Approximate values from a learned model for known or invented materials.

lithium tantalum oxide (Li7TaO6) (#2) was studied in ML-r2SCAN+U and HSE06, where its εs equals 13.3.